{"formula": "amorphous Si74La26 oxynitride with 18% N", "xc": "ML-r2SCAN meta-GGA", "remark": "a learned potential made the glass", "estimated bandgap with tail states [eV]": 3.59}
{"formula": "amorphous Si0.84Mg0.1Sr0.06O0.978N0.575", "xc": "ML-r2SCAN meta-GGA", "remark": "a learned potential made the glass", "estimated bandgap with tail states [eV]": 3.49}
{"formula": "amorphous Si74Al26 oxide", "xc": "ML-r2SCAN meta-GGA", "remark": "a learned potential made the glass", "estimated bandgap with tail states [eV]": 4.89}
{"formula": "amorphous Ge23As13Se64", "xc": "ML-HSE06 hybrid DFT", "remark": "a learned potential made the glass", "estimated gap without tail states [eV]": 2.29}
{"formula": "amorphous Sr50Si35Al15 oxynitride with 21% N", "xc": "ML-r2SCAN meta-GGA", "remark": "a learned potential made the glass", "estimated bandgap with tail states [eV]": 2.94}
{"formula": "amorphous Ge90Sr10 oxide", "xc": "ML-HSE06 hybrid DFT", "remark": "a learned potential made the glass", "estimated bandgap with tail states [eV]": 4.54}
{"formula": "amorphous Si96La4 oxynitride with 8% N", "xc": "ML-r2SCAN meta-GGA", "remark": "a learned potential made the glass", "estimated bandgap with tail states [eV]": 3.98}
{"formula": "amorphous 55SiO2-45MgO (mol%)", "xc": "ML-HSE06 hybrid DFT", "remark": "a learned potential made the glass", "estimated bandgap with tail states [eV]": 5.43}
{"formula": "amorphous Ta40La30As30 oxide", "xc": "ML-r2SCAN meta-GGA", "remark": "a learned potential made the glass", "estimated bandgap with tail states [eV]": 3.85}
{"formula": "amorphous Mg69As31 oxynitride with 8% N", "xc": "ML-HSE06 hybrid DFT", "remark": "a learned potential made the glass", "estimated bandgap with tail states [eV]": 4.11}
{"formula": "amorphous Si9S91", "xc": "ML-r2SCAN+D3", "remark": "a learned potential made the glass", "estimated gap without tail states [eV]": 2.62}
{"formula": "amorphous Al49As40La11 oxynitride with 10% N", "xc": "ML-r2SCAN meta-GGA", "remark": "a learned potential made the glass", "estimated bandgap with tail states [eV]": 3.21}
{"formula": "amorphous As60Si10Se30", "xc": "ML-HSE06 hybrid DFT", "remark": "a learned potential made the glass", "estimated gap without tail states [eV]": 1.95}
{"formula": "amorphous La0.51Si0.49O1.122N0.415", "xc": "ML-HSE06 hybrid DFT", "remark": "a learned potential made the glass", "estimated bandgap with tail states [eV]": 4.24}
{"formula": "amorphous Al0.56Si0.44O0.989N0.487", "xc": "ML-HSE06 hybrid DFT", "remark": "a learned potential made the glass", "estimated bandgap with tail states [eV]": 4.34}
{"formula": "amorphous Si11Ge7Se82", "xc": "ML-HSE06 hybrid DFT", "remark": "a learned potential made the glass", "estimated gap without tail states [eV]": 2.43}
{"formula": "amorphous 55MgO-18.8Al2O3-15.4Ta2O5-10.7SiO2 (mol%)", "xc": "ML-r2SCAN meta-GGA", "remark": "a learned potential made the glass", "estimated bandgap with tail states [eV]": 4.04}
{"formula": "amorphous S32Ge8Ga5Te55", "xc": "ML-r2SCAN+D3", "remark": "a learned potential made the glass", "estimated gap without tail states [eV]": 1.06}
{"formula": "amorphous As79Al15Sc6 oxynitride with 8% N", "xc": "ML-r2SCAN meta-GGA", "remark": "a learned potential made the glass", "estimated bandgap with tail states [eV]": 3.05}
{"formula": "amorphous Ga9Si4Ge87", "xc": "ML-r2SCAN+D3", "remark": "a learned potential made the glass", "estimated gap without tail states [eV]": 1.40}
{"formula": "amorphous As48Ga21Te31", "xc": "ML-r2SCAN+D3", "remark": "a learned potential made the glass", "estimated gap without tail states [eV]": 1.23}
{"formula": "amorphous As16Ge5S79", "xc": "ML-HSE06 hybrid DFT", "remark": "a learned potential made the glass", "estimated gap without tail states [eV]": 2.97}
{"formula": "amorphous Ge20As15Se65", "xc": "ML-HSE06 hybrid DFT", "remark": "a learned potential made the glass", "estimated gap without tail states [eV]": 2.34}
{"formula": "amorphous Sr0.43Ta0.3Si0.27O1.188N0.355", "xc": "ML-r2SCAN meta-GGA", "remark": "a learned potential made the glass", "estimated bandgap with tail states [eV]": 3.09}
{"formula": "amorphous Sb18As6S76", "xc": "ML-HSE06 hybrid DFT", "remark": "a learned potential made the glass", "estimated gap without tail states [eV]": 2.15}
{"formula": "amorphous 65.8TiO2-29Al2O3-5.2SiO2 (mol%)", "xc": "ML-HSE06 hybrid DFT", "remark": "a learned potential made the glass", "estimated bandgap with tail states [eV]": 4.14}
{"formula": "amorphous Al0.74Y0.26O1.054N0.297", "xc": "ML-r2SCAN meta-GGA", "remark": "a learned potential made the glass", "estimated bandgap with tail states [eV]": 3.26}
{"formula": "amorphous 75MgO-14.4Sc2O3-10.6Ta2O5 (mol%)", "xc": "ML-HSE06 hybrid DFT", "remark": "a learned potential made the glass", "estimated bandgap with tail states [eV]": 4.92}
{"formula": "amorphous Ge26Si20S35Te19", "xc": "ML-r2SCAN+D3", "remark": "a learned potential made the glass", "estimated gap without tail states [eV]": 1.63}
{"formula": "amorphous Ge25Sb17Se35S23", "xc": "ML-r2SCAN+D3", "remark": "a learned potential made the glass", "estimated gap without tail states [eV]": 1.70}
{"formula": "amorphous Y0.66Te0.34O1.194N0.317", "xc": "ML-r2SCAN meta-GGA", "remark": "a learned potential made the glass", "estimated bandgap with tail states [eV]": 2.53}
{"formula": "amorphous As27Si16Se57", "xc": "ML-HSE06 hybrid DFT", "remark": "a learned potential made the glass", "estimated gap without tail states [eV]": 2.50}